Estimates for ideal, clean interfaces

At the surrogate r²SCAN+rVV10 level, PtCoO2(01-12) [R-3m] deposited on NiSi2(111) [Fm-3m] shows a separation work of 2.22 J m-2. According to surrogate r²SCAN+rVV10, MoO3(100) [Pnma] deposited on BeSe(110) [F-43m] has a separation work of 0.56 J m-2. According to surrogate r²SCAN+rVV10, PtSi(101) [Pnma] deposited on Pt2Si(100) [I4/mmm] has a separation work of 2.72 J m-2. At the surrogate r²SCAN+rVV10 level, Lu(10-10) [P63/mmc] deposited on BaTiO3(100) [P4mm] (remark: this method failed a lab check: work of separation) shows a separation work of 2.78 J m-2. At the surrogate r²SCAN+rVV10 level, Ti2AlN(10-10) [P63/mmc] deposited on TiO2(100) [P42/mnm] (remark: this method failed a lab check: work of separation) shows a separation work of 1.56 J m-2. At the surrogate r²SCAN+rVV10 level, LaSn3(110) [Pm-3m] deposited on CoSi2(111) [Fm-3m] shows a separation work of 1.98 J m-2. At the surrogate r²SCAN+rVV10 level, Al(111) [Fm-3m] deposited on Co3O4(111) [Fd-3m] (remark: this method failed a lab check: work of separation) shows a separation work of 3.79 J m-2. At the surrogate r²SCAN+rVV10 level, ZrNi3(10-10) [P63/mmc] deposited on Ni3B(010) [Pnma] shows a separation work of 5.24 J m-2. At the surrogate r²SCAN+rVV10 level, CuSe2(010) [Pnnm] deposited on CoSn(20-21) [P6/mmm] shows a separation work of 1.41 J m-2. According to surrogate r²SCAN+rVV10, Pm-3m CoAl(110) on Fm-3m RaF2(111) (remark: this method failed a lab check: work of separation) has a separation work of 0.94 J m-2. At the surrogate r²SCAN+rVV10 level, Zr2Ni(110) [I4/mcm] deposited on Ti6O(10-10) [P-31c] shows a separation work of 4.16 J m-2. According to surrogate r²SCAN+rVV10, YCu5(10-10) [P6/mmm] deposited on Ni2B(101) [I4/mcm] has a separation work of 3.69 J m-2. At the surrogate r²SCAN+rVV10 level, YPt2(110) [Fd-3m] deposited on Yb(110) [Fm-3m] shows a separation work of 2.91 J m-2. At the surrogate r²SCAN+rVV10 level, Ir(001) bonded to HfN(110) (rock salt structure) (remark: this method has passed no lab check, and failed one on pairs that react) shows an ideal work of separation (W_sep) of 5.27 J m-2. At the surrogate r²SCAN+rVV10 level, LuPd(110) [Pm-3m] deposited on VRh3(110) [Pm-3m] shows a separation work of 4.03 J m-2. According to surrogate r²SCAN+rVV10, Pm-3m K3OI(110) on Fm-3m K2O(110) has a separation work of 0.4 J m-2.